(110)-oriented OsPd₂Cu surface in I4/mmm by ML-DFT (r2SCAN) => γ_surf 1.98 J/m^2
NaTlF₄ in P3₁21 by ML-hybrid DFT (HSE06) => high-frequency dielectric constant 2.53
RhGe/c-BN(001) interface by ML-r2SCAN with HSE06 band edges (remark: this method failed a lab check) => electron Schottky barrier 3.47 eV
(100)-oriented TaPO₂N₂ surface in I4₁md by ML-DFT (r2SCAN) => ionization energy 6.82 eV
(001)-oriented ZrAl₄O₈ surface in Pnma by ML-DFT (r2SCAN) => ionization energy 7.45 eV
hexagonal Re(10-11) on top of monoclinic SrGa₄O₇(110), lattice match 2 by ML-r2SCAN+rVV10 with HSE06 band edges (remark: this method failed a lab check) => electron Schottky barrier 0.52 eV
KGa(SO₄)₂ in P-3 by ML-hybrid DFT (HSE06) => predicted band gap 7.11 eV
CaPbV₂O₈ in I-4m2 by ML-DFT (r2SCAN) => hole effective mass 3.5 m_e
(411)-oriented bcc Cs surface by ML-r2SCAN+rVV10 => γ_surf 0.12 J/m^2
orthorhombic GeAsSe(001) on top of rhombohedral CdCN₂(01-12) by ML-r2SCAN+rVV10 with HSE06 band edges => hole barrier from GeAsSe into CdCN₂ -0.54 eV
W3SiN5 in P321, (10-10) surface by ML-DFT-PBEsol => γ_surf 2.66 J/m^2
amorphous Si96Zr4 oxide by ML-r2SCAN+rVV10 (remark: a learned potential made the glass) => density (d) 2.30 g/cm^3